Estimates, from a fitted model

# ML-estimated volume per atom [Å³ per atom]; ML-estimated Debye temperature [kelvin]
DyHgSe₂NO₆ (P1̄) is 15.21 230
NdB2 is 13.11 557
C3Cl2Li4S2Se is 18.39 256
Na2HfGeO5 is 13.53 418
SrYb₂Se₃.₉₆Li₀.₀₄ is 26.4 212
YHCl is 18.30 317
Sr₃As₂O is 26.2 264
GaSi3 is 18.81 452
La₃Cr₂S₄O₃ is 18.11 313
Si₁₇H₁₂F₂Cs₂Cl is 18.14 305
Zr₀.₇₈Ti₀.₂₂PbO₃ (zirconium titanium lead oxide) is 14.07 333
Rb2SrPt2C8N8 is 20.2 184
Ca3Ga4S9 is 22.6 303
Si0.25Ti0.75Ag2H6C4N2F6 is 11.57 220
ZnTeH₈O₈ is 8.99 373
intermetallic SrIn₂Co₂ is 21.7 228
H₅Au₆NClF is 14.49 145
Al₂H₁₀Se₂O₁₃ is 9.42 442
Fe₂W₃Sb₁₅O₁₅ is 19.16 243
C₂OP₅ is 19.75 277
Rb₂ZnCr₄H₄O₁₆ is 14.21 283
Fe₄P₂O₁₁ (P1̄) is 10.80 547
K₄As₃Pd₃S₁₂ is 25.5 193
CuNiAs₂O₇ is 11.89 398
ZrH₇NiB₄F₅ is 10.31 334
GaP₀.₉₆₃In₀.₀₃₇ is 20.5 433
PSiCr₂O₉ is 11.89 501
InLiPtSi is 15.16 276
BaSn₂H₂Te₄ is 29.3 146
intermetallic BaCd₉Pd₂ is 21.9 201
intermetallic SrPt₀.₉₉Pd₀.₀₁Bi₂ is 27.5 172
Li₂NiH₆C₄N₄O₃ is 10.83 356